{"compound": "SrCu₆HgPd₆O₁₄", "space_group": "#9", "method": "ML-HSE06", "estimated band gap [eV]": 1.77}